Estimates, from a fitted model

Columns: ML-estimated volume per atom [Å³]; ML-estimated thermal conductivity λ [W m⁻¹ K⁻¹]; ML-estimated linear thermal expansion coefficient [10⁻⁶/K]; ML-estimated energy of formation [eV/atom]
P21/c CrAs2I12N | 39 0.62 29.3 -0.13
CuFePS₅ | 21 2.38 12.2 -0.44
Sn₁₃Cd₄Ba₃ | 29 11.9 18.3 -0.33
CuC₁₀H₈S₂Br₂N₂ | 13.0 1.91 25.0 -0.01
K₃VP₂Al₈ (#14) | 22 2.10 19.9 -0.33
Fe2MoC4 | 9.0 21.1 8.1 0.03
NiCoK₂F₇ | 13.8 2.38 17.6 -2.6
TlClAs | 28 0.69 24.2 -0.57
Eu₉Bi₈S₂₁ | 26 1.06 14.3 -1.4
Rb₄GeS₄ | 32 0.73 28.9 -1.3
Sr₀.₆₇Ca₀.₃₃TiO₃ | 11.7 3.46 11.2 -3.5
CsAlCaC₂O₉ | 15.1 1.60 17.7 -2.1
Sb2CBr8 | 33 0.53 31.9 -0.32
F-43m ErClPd4 | 17.4 22.1 13.4 -0.9
V₃Zr₂KO₁₂ | 15.9 3.47 6.1 -2.9
terbium trihydride | 9.8 6.2 13.2 -0.63
CuGaLa₂Se₅ | 24 0.92 13.5 -1.5
GeHfSe₃ | 24 1.61 11.1 -1.0
Ba0.3Sb8Pb4.7S17 | 25 0.75 18.0 -0.40
NaTbAs₄O₁₂ | 13.5 3.11 9.2 -2.0
Sr₂Pd₀.₉Fe₀.₁O₃ | 14.9 3.19 10.3 -2.4
AgK₃P₂O₆F₂ | 15.7 0.87 23.1 -2.4
BaLa2W4O16 | 14.3 1.60 9.5 -2.8
H₆C₅SeN₃O₂ | 10.8 2.15 26.5 -0.11
V₅H₉Br₅Cu₂N₂O | 13.6 1.73 18.6 -0.75
CrSrGe₄O₁₀ (#130) | 13.6 2.40 6.3 -2.2
Pd₀.₇₅Sb₂Rh₀.₂₅ | 22 7.8 11.6 -0.39
Sb6Pb6O17 | 17.1 1.96 14.2 -1.4
Ga₂O₂Br₇ | 30 1.07 25.6 -0.9
Mo2WS6 | 17.8 76 7.4 -1.0
Sn₂Sr₃P₄ (#15) | 27 1.76 12.4 -0.9
Fe₄Sc₃CeO₁₂ | 11.1 4.74 8.9 -2.8